Q: What does ML-DFT (r2SCAN) give for MoO₄Ta (space group P2/c, #13)?
A: The elastic tensor component C11 is 312 GPa.

Task: estimate the ML-DFT (r2SCAN) result for Nb3O7F (space group Cmmm).
Answer: elastic tensor component C11 451 GPa

Task: estimate the ML-r2SCAN+U result for HfVO4 (space group C2/m).
Answer: elastic tensor component C11 264 GPa

Task: estimate the ML-DFT (r2SCAN) result for MgO₁₃Te₆ (space group R3̄, #148).
Answer: elastic tensor component C11 98 GPa

Q: What does ML-r2SCAN+rVV10 give for C₁₂H₂₄Br₂MgN₆O₇ (space group C2, #5)?
A: The elastic tensor component C11 is 24 GPa.

Q: What does ML-DFT (r2SCAN) give for O₅Ra₂Y₂ (space group P4/mmm, #123)?
A: The elastic tensor component C11 is 156 GPa.

Task: estimate the ML-DFT (r2SCAN) result for CoNiZr (space group Imma, #74).
Answer: elastic tensor component C11 262 GPa

Task: estimate the ML-DFT (r2SCAN) result for CInMg₂ (space group P6₃/mmc, #194).
Answer: elastic tensor component C11 138 GPa

Task: estimate the ML-r2SCAN+rVV10 result for CaCd₂Hg₂Te₅ (space group P1, #1).
Answer: elastic tensor component C11 46 GPa

Task: estimate the ML-r2SCAN+rVV10 result for Hf3Ti3H7N2 (space group P63/m).
Answer: elastic tensor component C11 287 GPa

Task: estimate the ML-r2SCAN+rVV10 result for Na(XeF2)3(AsF6) (space group P21).
Answer: elastic tensor component C11 24 GPa

Q: What does ML-DFT (r2SCAN) give for ordered SrPd₂Sn₀.₅Si₁.₅ (space group P4̄m2, #115)?
A: The elastic tensor component C11 is 153 GPa.